Surrogate-model predictions

IrGe$_{4}$ (10$\bar{1}$0) [P3$_{1}$21]/Mo$_{2}$N (100) [I4$_{1}$/amd] interface by ML-r²SCAN+rVV10 => work per unit area to separate the interface into two free surfaces 2.63 J m⁻²
P63/mmc Tb(0001) on Fm-3m TiC(100) by ML-r²SCAN+rVV10 => work per unit area to separate the interface into two free surfaces 2.81 J m⁻²
PdCu$_{3}$ (111) [Pm$\bar{3}$m]/TiTc (110) [Pm$\bar{3}$m] interface by ML-r²SCAN+rVV10 => work per unit area to separate the interface into two free surfaces 4.13 J m⁻²
Ta$_{4}$N$_{5}$ (100) [I4/m]/LiPd (10$\bar{1}$1) [P$\bar{6}$m2] interface by ML-r²SCAN+rVV10 => work per unit area to separate the interface into two free surfaces 2.34 J m⁻²
Co (10$\bar{1}$0) [P6$_{3}$/mmc]/Zr (0001) [P6$_{3}$/mmc] interface by ML-r²SCAN+rVV10 => work per unit area to separate the interface into two free surfaces 4.52 J m⁻²
MoO$_{2}$ (10$\bar{1}$) [P2$_{1}$/c]/Co$_{2}$MnSi (110) [Fm$\bar{3}$m] interface by ML-r²SCAN+rVV10 => work per unit area to separate the interface into two free surfaces 1.82 J m⁻²
YPt$_{3}$ (110) [Pm$\bar{3}$m]/RuSe$_{2}$ (100) [Pa$\bar{3}$] interface by ML-r²SCAN+rVV10 (remark: this method failed a lab check: work of separation) => work per unit area to separate the interface into two free surfaces 2.41 J m⁻²
PtSi (101) [Pnma]/AuZn (110) [Pm$\bar{3}$m] interface by ML-r²SCAN+rVV10 => work per unit area to separate the interface into two free surfaces 2.38 J m⁻²
Cu (100) [Fm$\bar{3}$m]/BaNb$_{7}$O$_{9}$ (001) [P4/mmm] interface by ML-r²SCAN+rVV10 => work per unit area to separate the interface into two free surfaces 1.32 J m⁻²
ZrRu (100) [Pm$\bar{3}$m]/Ca$_{3}$PN (110) [Pm$\bar{3}$m] interface by ML-r²SCAN+rVV10 (remark: this method failed a lab check: work of separation) => work per unit area to separate the interface into two free surfaces 1.84 J m⁻²
CuPd (110)/Si$_{2}$N$_{2}$O (110) interface by ML-r²SCAN+rVV10 (remark: this method failed its lab check) => reversible work per unit area to separate the interface into two free surfaces 1.88 J m⁻²
Fm-3m Ag(100) on Fdd2 Sr3P4(100) by ML-r²SCAN+rVV10 (remark: this method failed a lab check: work of separation) => work per unit area to separate the interface into two free surfaces 1.27 J m⁻²
Mo$_{3}$Te$_{4}$ (10$\bar{1}$1) [R$\bar{3}$]/ZrO$_{2}$ (100) [Pca2$_{1}$] interface by ML-r²SCAN+rVV10 (remark: this method failed a lab check: work of separation) => work per unit area to separate the interface into two free surfaces 0.71 J m⁻²
TaMoN (001) [P4/nmm]/Hf$_{5}$Te$_{4}$ (110) [I4/m] interface by ML-r²SCAN+rVV10 => work per unit area to separate the interface into two free surfaces 1.18 J m⁻²
Co (0001) [P6$_{3}$/mmc]/HoRh (111) [Pm$\bar{3}$m] interface by ML-r²SCAN+rVV10 => work per unit area to separate the interface into two free surfaces 3.53 J m⁻²
Pm-3m HfIr3(111) on Fm-3m Ca(100) by ML-r²SCAN+rVV10 => work per unit area to separate the interface into two free surfaces 2.62 J m⁻²
Pmmn Cu3Al(001) on P63/mmc Sr(10-11) by ML-r²SCAN+rVV10 => work per unit area to separate the interface into two free surfaces 1.88 J m⁻²
ZrTe$_{3}$ (001) [P2$_{1}$/m]/Co$_{2}$Si (101) [Pnma] interface by ML-r²SCAN+rVV10 => work per unit area to separate the interface into two free surfaces 1.59 J m⁻²
PdCoO$_{2}$ (0001) [R$\bar{3}$m]/NdOCl (001) [P4/nmm] interface by ML-r²SCAN+rVV10 (remark: this method failed a lab check: work of separation) => work per unit area to separate the interface into two free surfaces 1.08 J m⁻²
TmMg (110) [Pm$\bar{3}$m]/W$_{2}$C (010) [Pbcn] interface by ML-r²SCAN+rVV10 => work per unit area to separate the interface into two free surfaces 3.93 J m⁻²
P63/mmc Ru(0001) on P63/mmc Ti3Al(0001) by ML-r²SCAN+rVV10 => work per unit area to separate the interface into two free surfaces 5.56 J m⁻²
TiAl (101)/TiSi (001) interface by ML-r²SCAN+rVV10 (remark: this method has passed no lab check, and failed one on pairs that react) => reversible work per unit area to separate the interface into two free surfaces 3.05 J m⁻²
SrP (10$\bar{1}$0) [P$\bar{6}$2m]/SrF$_{2}$ (110) [Fm$\bar{3}$m] interface by ML-r²SCAN+rVV10 => work per unit area to separate the interface into two free surfaces 0.92 J m⁻²
NbB$_{2}$ (10$\bar{1}$1) [P6/mmm]/C (0001) [P6$_{3}$/mmc] interface by ML-r²SCAN+rVV10 => work per unit area to separate the interface into two free surfaces 0.4 J m⁻²